Estimates from a network trained on simulations for materials that may not exist (not first-principles results)

Calculations on a F atom occupying a Te lattice site in barium telluride (Fm-3m, no. 225) with ML-HSE06 (remark: further charges may be stable) yield a (+1/0) defect level above the top of the valence band of 2.3 eV.